Estimated by a model fitted to DFT

When the C interstitial directly beside the Re_Hf substitutional defect in m-HfO2 is calculated with ML-HSE06 (remark: shallow levels aren't counted), the location of ε(+5/+3) above the valence band edge is 2.41 eV.
When one C atom in place of a host O atom and a single Li interstitial on neighbouring sites in alpha-Al2O3 is calculated with ML-HSE06 (remark: shallow levels aren't counted), the ε(+4/+3) referenced to the valence band edge is 1.78 eV.